Within ML-r²SCAN, Ba1 Mg1 Mo1 O6 Zn1 (space group R3) (remark: without LO-TO splitting) is found to have a top optical phonon of 815 cm-1.
As16 Hf4 Ta4 Ti3 Zr3 (space group P-4m2) was studied in ML-r²SCAN, where its predicted band gap equals 0.0 eV.
Within ML-r²SCAN, amorphous Ge86Al14 oxide (remark: a learned potential made the glass) is found to have a formation energy of -2.2 eV/atom.
Lu2Sn2O7 (space group Fd-3m) was studied in ML-r²SCAN, where its static permittivity equals 21.
Within ML-HSE06, Ag1 Ga1 La2 S5 (space group Cmc21) is found to have a predicted band gap of 2.0 eV.
Within ML-r²SCAN, Li2Ca2Mg2SiTe3 (space group Pm) is found to have an electronic permittivity by r2SCAN of 7.3.
Within ML-r2SCAN+rVV10, a film of NaO(10-10) (P-62m) on GeO2(100) (P42/mnm) (remark: this method failed a lab check) is found to have a work of separation of 1.3 J/m².
C on O's site in Ba3Nb2O2(PO4)4 (space group P-1) (in the growth that favours it most) was studied in ML-r2SCAN with HSE06 band edges (remark: further charges may be stable), where its formation energy with Fermi level in mid gap equals 3.1 eV.
Within ML-r2SCAN+rVV10 with HSE06 band edges, the Ga3PO7(11-20) (R3m)/TlCl(110) (Pm-3m) interface, lattice match 2 is found to have a valence offset (film less substrate) of -1.8 eV.
Hafnium-site indium in Hf3 O8 Sn1 (space group P-1) was studied in ML-r2SCAN with HSE06 band edges (remark: further charges may be stable), where its transition level above valence band (+1/0) equals 0.6 eV.
Within ML-HSE06, Cr5 Cu1 F12 (space group Pc) is found to have a predicted band gap of 2.2 eV.
Within ML-RPBE, a La1 Pd6 Rh1 S4 Se4(12-1) slab (space group P2/m) is found to have an adsorption energy of CO by RPBE of -1.2 eV.
Within ML-r2SCAN with HSE06 band edges, diamond(100) covered by ScSe (remark: this method failed a lab check) is found to have an electron barrier of 4.4 eV.
the K0.5Ag0.5Nb0.75Sb0.25O3/PbZrO3 interface on NdScO3(001) was studied in an ML model of a dielectric-dependent hybrid with spin–orbit coupling (remark: this method failed a lab check), where its hole barrier from the first layer into the second equals -0.8 eV.
Within ML-DD-RSH-CAM, a vacant strontium site in Ca1 S6 Sr5 (space group C2/m) (remark: further charges may be stable) is found to have a transition level above valence band (0/-1) of 1.2 eV.
Within ML-r²SCAN, a dilute Sr solute in Sn (space group I41/amd) is found to have a heat of solution from its element of -1.2 eV.
YB12(110) (Fm-3m) on GeSe(100) (Pnma) was studied in ML-r2SCAN+rVV10 with HSE06 band edges (remark: this method failed a lab check), where its electron barrier equals 0.6 eV.
Mg on In's site in InAlN2 (space group Pna21) was studied in an ML model of the study of a defect (r2SCAN, against HSE06's band edges, with one trapped carrier's self-interaction removed) (remark: further charges may be stable), where its defect's formation energy in mid-gap, under the growth that favours it equals 1.0 eV.
the V(110)/TiSi(001) (FeB structure) interface was studied in ML-r2SCAN+rVV10 (remark: this method failed a lab check), where its work of separation equals 4.1 J/m².
Within ML-HSE06, oxygen-site carbon in O4 Y2 (space group C2/m) (remark: further charges may be stable) is found to have a transition level above valence band (0/-1) of 3.8 eV.
the Re(0001)/WSi2(110) (molybdenum disilicide structure) interface was studied in ML-r2SCAN+rVV10 (remark: this method failed a lab check), where its work of separation equals 5.1 J/m².
Within ML-r²SCAN, a Ce1 Ni1 Si3(100) slab (space group I4mm) is found to have a work function of 3.9 eV.
Within ML-r²SCAN, a P1 S3 V5(310) slab (space group Cm) is found to have a work function of 4.1 eV.
a Ba3 O9 Y4(01-18) slab (space group R-3m) (from the bulk band edges) was studied in ML-HSE06, where its ionization energy equals 4.6 eV.
a-Ge13Si6As19Se62 (at.%) was studied in ML-HSE06 (remark: a learned potential made the glass), where its predicted gap without tail states equals 2.4 eV.
Ba2 Bi2 Mg1 (space group Ibam) was studied in ML-r2SCAN+rVV10, where its hole mass equals 0.4 m_e.
Sr2ZrF8 (space group I-42m) was studied in ML-r²SCAN, where its mean electron mass equals 13 m_e.
Within ML-r2SCAN with HSE06 band edges, As on P's site in Be2Ge2AsP3 (space group C2) (in the growth that favours it most) (remark: further charges may be stable) is found to have a formation energy with Fermi level in mid gap of 0.0 eV.
Within ML-HSE06, Mo5 O14 (space group P-1) is found to have a predicted band gap of 0.5 eV.
As3 Sc4 (space group I-43d) was studied in ML-r²SCAN, where its phonon-limited resistivity at 300 K equals 123 μΩ cm.
Within ML-r2SCAN+U, Ca2FeAlO5 (space group Pnma) is found to have a shear modulus of 70 GPa.